Surrogate-model predictions for possibly hypothetical materials (not first-principles results).

ML-HSE06 hybrid DFT gives Sc on Sm's site in Sm2Ti2O5S2 (space group I4/mmm) (remark: further charges may be stable; 4f levels left out) a transition level above valence band (+1/0) of 0.01 eV. ML-r2SCAN with HSE06's shift gives amorphous 78.3SiO2-8.7B2O3-13MgO (mol%) (remark: a learned potential made the glass; this method failed a lab check) a predicted Tauc gap of 7.23 eV. ML-r2SCAN+rVV10 gives amorphous Hf30Te17Se53 (remark: a learned potential made the glass) a formation energy of -1.12 eV/atom. ML-r2SCAN meta-GGA predicts that the (11-22) surface of Ba7I2F12 (space group P-3m1) has a surface energy of 0.35 J/m². ML-r2SCAN meta-GGA gives the (100) surface of Ti7GaFe16Si8 (space group Fm-3m) a surface energy of 3.00 J/m². an ML model of the study of a defect (r2SCAN, against HSE06's band edges) predicts that interstitial Pd in Cd2Ge2AsP3 (space group C2) (remark: further charges may be stable) has a defect's formation energy in mid-gap, under the growth that favours it of 1.80 eV. ML-r2SCAN meta-GGA gives Na5H7Se4O18 (space group P-1, No. 2) a hole mass of 22.8 m_e. ML-r2SCAN+rVV10 gives cubic TiN(100)/orthorhombic InGaN2(010) [wurtzite (10-10)] (remark: this method failed a lab check) a work of separation of 1.64 J/m². ML-r2SCAN+rVV10 with HSE06 band edges gives the cubic ZnS(110)/hexagonal MoSe2(0001) heterojunction a valence offset (film less substrate) of -1.38 eV. ML-r2SCAN meta-GGA predicts that ScMg2In3 (space group P-1) has a predicted band gap of 0.00 eV. ML-r2SCAN meta-GGA predicts that Ag2VO2(AsO4) (space group Pm) has an electron effective mass of 3.9 electron masses. ML-DD-RSH-CAM with spin-orbit coupling gives LiZn2AlS4 (space group I-4, No. 82) a predicted band gap of 4.95 eV. ML-r2SCAN with HSE06's shift gives amorphous 23.5In2O3-33.3SiO2-30.9MgO-12.3HfO2 (mol%) (remark: a learned potential made the glass; this method failed a lab check) a predicted Tauc gap of 3.76 eV. ML-HSEsol gives ordered Mg0.75Cd0.25O (space group P-6m2, No. 187) a static dielectric constant of 9.5. ML-r2SCAN meta-GGA gives Li7ScZr2N6 (space group Fmmm, No. 69) a shear modulus of 94 GPa. ML-r2SCAN+U gives Cr4Si4O13 (space group P-1, No. 2) a predicted band gap of 1.43 eV. ML-r2SCAN meta-GGA predicts that Zr2Cu2Sn (space group P4/mbm, No. 127) has a plasma frequency of 2.17 eV. ML-r2SCAN meta-GGA gives a (001)-oriented K3Al3Zn4 surface (space group P21/m, No. 11) a work function of 2.10 eV. ML-r2SCAN+U predicts that SrTi4VPb2O10 (space group Pmm2) has a hole mass of 7.3 m_e. ML-r2SCAN with HSE06's shift gives amorphous Ti89Zr11 oxide (remark: a learned potential made the glass; this method failed a lab check) a predicted Tauc gap of 4.02 eV. ML-r2SCAN+rVV10 gives Ca2Sn3Si3O11 (space group P-6) a hole mass of 2.24 m_e. ML-r2SCAN on a learned potential's paths gives O vacancy (V_{O}) diffusion in Ca2AlNbO6 (space group Fm-3m, No. 225) (ion charge: -2, path: the easiest) a migration barrier of 0.74 eV. ML-r2SCAN+rVV10 predicts that glassy Hf25.8Y12.5Si2O29.8N29.8 (remark: a learned potential made the glass) has a Young's modulus of 141 GPa. ML-r2SCAN meta-GGA predicts that Bi2CuPd4Ca4 (space group P3m1, No. 156) has a shear modulus of 24.4 GPa. ML-r2SCAN+rVV10 gives Ba4N2ICl (space group R-3m, No. 166) a formation energy of -1.49 eV per atom. ML-r2SCAN+rVV10 gives monolayer α-In2Se3 (tetrahedral In down) on Rh(100) a unrelaxed work of separation of 3.16 J/m². an ML model of a dielectric-dependent hybrid + spin-orbit coupling predicts that the interface of β-AlIn0.25Ga0.75O3 with β-Ga2O3, strained to β-Al0.5In0.25Ga1.25O3 (010) (remark: this method failed a lab check) has an electron barrier from the first layer into the second of -0.62 eV. ML-r2SCAN meta-GGA gives a (001)-oriented Sc2CoRh surface (space group I41/amd, No. 141) a surface energy of 1.91 J/m². ML-r2SCAN with HSE06's shift predicts that amorphous Si64Al19Pt17 oxynitride with 52% N (remark: a learned potential made the glass; this method failed a lab check) has a predicted Tauc gap of 3.88 eV. ML-r2SCAN meta-GGA predicts that Li2GdIO6 (space group P21/c, No. 14) has an electron effective mass of 1.00 electron masses. ML-DFT (PBEsol) predicts that a (10-1)-oriented SrCoV2 surface (space group P1, No. 1) has a surface energy of 0.90 J/m². ML-r2SCAN with HSE06 band edges predicts that a ScPd2Ga/Si(111) Schottky contact (remark: this method failed a lab check) has an electron barrier of 0.40 eV.